These calculated values have been blurred a little, so none is exact.

The entry for Sn on Si's site next to interstitial F in diamond cubic Si (Fd-3m) records the approximate HSE06 association energy for (Sn_Si–F_i)^{•} formed from Sn_Si^{×} + F_i^{•} (energy cost of separating the pair) as about 0.0 eV.
Note that the approximate HSE06 association energy for (Be_Ga–Mn_Ga)^{×} formed from Be_Ga′ + Mn_Ga^{•} (energy cost of separating the pair) for Be on Ga's site next to Mn on Ga's site in wurtzite GaN (P63mc) is about 0.83 eV.
According to approximate r²SCAN, the association energy for (V_N–H_i)^{••} formed from V_N^{•} + H_i^{•} (energy cost of separating the pair) for a vacancy of N next to interstitial H in wurtzite GaN (P63mc) (remark: the atom fills the vacancy) equals about 0.82 eV.
The approximate r²SCAN association energy for (As_Si–N_i)^{×} formed from As_Si^{•} + N_i′ (energy cost of separating the pair) for As_Si-N_i in diamond cubic Si is about 1.00 eV.
System: V_O-H_i in hafnon (HfSiO4) (remark: the atom fills the vacancy); functional: approximate HSE06; association energy for Fermi energy at mid-gap (energy cost of separating the pair): about 1.77 eV.
In the case of Ge on Si's site next to Mg on Si's site in alpha-quartz SiO2 (P3221) (remark: the host may rearrange around Ge_Si–Mg_Si(+2); the host may rearrange around Mg_Si(+1); a lower state of Mg_Si(+1) may be missing), the association energy for (Ge_Si–Mg_Si)^{••} formed from Ge_Si^{×} + Mg_Si^{•} + h⁺ (energy cost of separating the pair) from approximate HSE06 is 1.09 eV.
For the association energy for Fermi energy at the valence band edge (energy cost of separating the pair) for C_Si-Li_i in α-quartz SiO2 (remark: C_Si–Li_i can rearrange into a lower defect), the approximate HSE06 value is -0.95 eV.
As for Zr_Al-V_Al in wurtzite AlN (P6_3mc, hexagonal) (remark: v_Al can rearrange into a lower defect), the association energy for (Zr_Al–V_Al)^{••} formed from Zr_Al^{•} + V_Al^{•} (energy cost of separating the pair) with approximate PBE0 comes out at -0.18 eV.
Based on approximate PBE0, the association energy for (O_N–H_i)′′′′ formed from O_N′′′ + H_i′ (energy cost of separating the pair) for O_N-H_i in beta-Si3N4 (remark: the host may rearrange around O_N–H_i(-4); some electrons of O_N–H_i(-4) may be the host's own; O_N–H_i(-4) may not be converged; the host may rearrange around O_N(-3); some electrons of O_N(-3) may be the host's own) is estimated at about -0.7 eV.
Q: What is the approximate HSE06 association energy for Fermi energy at the conduction band edge (energy cost of separating the pair) for C on Al's site next to a vacancy of Al in alpha-Al2O3 (R-3c) (remark: the host may rearrange around C_Al–v_Al(-7); C_Al–v_Al(-7) may not be converged; the host may rearrange around C_Al(-3); v_Al can rearrange into a lower defect)? A: -1.7 eV.
Going by approximate r²SCAN, the association energy for (Ga_As–Mg_Ga)^{×} formed from Ga_As^{•} + Mg_Ga′ (energy cost of separating the pair) for Ga_As-Mg_Ga in zinc-blende GaAs (F-43m, cubic) should be about 0.78 eV.
For reference, the approximate PBE0 association energy for (C_O–Ga_Si)^{•} formed from C_O^{••} + Ga_Si′ (energy cost of separating the pair) for C_O-Ga_Si in α-quartz SiO2 (P3_221, trigonal) (remark: C_O–Ga_Si(+1) has rearranged away from the named sites; C_O–Ga_Si can rearrange into a lower defect) is about 4.21 eV.
Checked the approximate HSE06 association energy for Fermi energy at the conduction band edge (energy cost of separating the pair) for Al_Zr-Ca_Zr in baddeleyite (ZrO2) and got about 0.22 eV.
The approximate r²SCAN functional places the association energy for (Sc_Zr–H_i)′′ formed from Sc_Zr′ + H_i′ (energy cost of separating the pair) for Sc on Zr's site next to interstitial H in monoclinic ZrO2 (P21/c) at about 0.29 eV.
For B_Si-Na_i in alpha-quartz SiO2, the association energy for (B_Si–Na_i)^{×} formed from B_Si′ + Na_i^{•} (energy cost of separating the pair) expected from approximate r²SCAN is 1.7 eV.
Approximate r²SCAN association energy for (Sc_Mg–Sc_Mg)^{•} formed from Sc_Mg^{×} + Sc_Mg^{•} (energy cost of separating the pair) for Sc_Mg-Sc_Mg in periclase (MgO): about 1.2 eV.
The entry for Al on Mg's site next to Ti on Mg's site in MgO (Fm-3m) records the approximate r²SCAN association energy for (Al_Mg–Ti_Mg)^{•} formed from Al_Mg^{•} + Ti_Mg^{×} (energy cost of separating the pair) as 0.24 eV.
